# Learned estimates of DFT results for known or invented materials

With ML-r²SCAN, we obtain for Al₈RuO₂C (No. 2) an E_coh (SOC) of 5.0 eV atom⁻¹. With ML-r²SCAN, we obtain for Ca3N2 (R-3c) a C12 of 58 GPa. With ML-r²SCAN, we obtain for NiMn₅Al₇ (No. 8) a bulk-to-shear modulus ratio of 1.4. Calculations on Fe₃CuGa₂Al₃ (No. 189) with ML-r²SCAN yield an imaginary part of the interband dielectric function at 1 eV of 35. With ML-r²SCAN, we obtain for TiGe (Pnn2) a smallest principal plasma frequency of 1.9 eV. With ML-r²SCAN, we obtain for BaAcVO5 (P-1) a valence-band Fröhlich constant of 7. Calculations on BaNiCr₂O₈ (No. 12) with ML-r2SCAN+U yield a predicted ∂Eg/∂(ln V) of 1.4 eV. With ML-r²SCAN, we obtain for Ca₃In₆Ga₅Ag₂Pd₂ (No. 12) a C11 of 101 GPa.